# Machine-learning estimates for materials that may not exist

ML-r²SCAN+U run on monoclinic CoCr(AsO₄)₂ (space group P2₁/m) finished: dE_g/dP = -3 meV/GPa
ML-r2SCAN meta-GGA run on Ba2InSbO6 (space group Fm-3m) finished: dE_g/dP = 82 meV/GPa
ML-r2SCAN meta-GGA run on monoclinic Mg₃Cu₂Pd₅F₃₀ (space group Pc) finished: dE_g/dP = -4 meV/GPa
ML-r²SCAN+U run on monoclinic CeLuFe₄O₇ (space group P2₁) finished: dE_g/dP = -9 meV/GPa
ML-r²SCAN+rVV10 run on C8H6N2O4 (space group C2221) finished: dE_g/dP = -129 meV/GPa
ML-r2SCAN meta-GGA run on triclinic Cu₉Hf₂O₆(B₂O₅)₂(BO₃)₂ (space group P1̄) finished: dE_g/dP = 2 meV/GPa
ML-r²SCAN+rVV10 run on triclinic C₁₃H₁₄N₂O₆S (space group P1̄) finished: dE_g/dP = -70 meV/GPa
ML-r²SCAN+rVV10 run on orthorhombic Bi₈SCl₈O₇ (space group Pnma) finished: dE_g/dP = -7 meV/GPa
ML-r²SCAN+U run on MnW3(PO4)4 (space group Pm) finished: dE_g/dP = -16 meV/GPa
ML-r²SCAN+rVV10 run on InSbO(SeO3)2 (space group Cmcm) finished: dE_g/dP = 31 meV/GPa
ML-r²SCAN+rVV10 run on rhombohedral K₈AuI₃Br₄ (space group R3̄m) finished: dE_g/dP = 8 meV/GPa
ML-r²SCAN+rVV10 run on Cs4RbAc3Cd3Se11 (space group Cmcm) finished: dE_g/dP = 13 meV/GPa
ML-r2SCAN meta-GGA run on cubic zinc fluorogermanate (ZnGeF₆) (space group Fm3̄m) finished: dE_g/dP = 27 meV/GPa
ML-r²SCAN+rVV10 run on orthorhombic N₆H₆SmClO₄ (space group Cmcm) (remark: 4f levels left out) finished: dE_g/dP = -29 meV/GPa
ML-r²SCAN+rVV10 run on S4H10BaN8O6 (space group P-1) finished: dE_g/dP = 19 meV/GPa
ML-r²SCAN+U run on trigonal Gd₂W₂O₇ (space group P3̄) finished: dE_g/dP = -6 meV/GPa
ML-r²SCAN+rVV10 run on trigonal IrSF (space group P3̄m1) finished: dE_g/dP = -53 meV/GPa
ML-r2SCAN meta-GGA run on monoclinic Ca₃Nb₂Se₈ (space group C2/m) finished: dE_g/dP = -35 meV/GPa
ML-r2SCAN meta-GGA run on Ba3Sr2Sc3FeSb3O18 (space group R3) finished: dE_g/dP = 20 meV/GPa
ML-r²SCAN+rVV10 run on triclinic B₇H₅N₃O₂ (space group P1̄) finished: dE_g/dP = -97 meV/GPa
ML-r²SCAN+U run on orthorhombic CaNiPtO₄ (space group Imma) finished: dE_g/dP = 0 meV/GPa
ML-r²SCAN+U run on CuBrF (space group Pm) finished: dE_g/dP = -36 meV/GPa
ML-r2SCAN meta-GGA run on rhombohedral RaVF₆ (space group R3̄m) finished: dE_g/dP = -7 meV/GPa
ML-r²SCAN+U run on orthorhombic NaMoO(Sb₂O₇) (space group P2₁2₁2₁) finished: dE_g/dP = 8 meV/GPa
ML-r2SCAN meta-GGA run on tetragonal Cu₂InAsSe₄ (space group I4̄2m) finished: dE_g/dP = -1 meV/GPa
ML-r2SCAN meta-GGA run on Al6As5 (space group R-3c) finished: dE_g/dP = -1 meV/GPa
ML-r2SCAN meta-GGA run on CaInAlS4 (space group I-4) finished: dE_g/dP = 62 meV/GPa
ML-r2SCAN meta-GGA run on tetragonal V₂Co₂GaSb (space group I4̄2d) finished: dE_g/dP = 2 meV/GPa
ML-r²SCAN+rVV10 run on K4MgP2 (space group R-3m) finished: dE_g/dP = 128 meV/GPa
ML-r²SCAN+U run on monoclinic Ba₂FeF₆ (space group P2₁/c) finished: dE_g/dP = -5 meV/GPa
ML-r²SCAN+rVV10 run on rhombohedral ZnIn₂Se₂S₂ (space group R3̄m) finished: dE_g/dP = 45 meV/GPa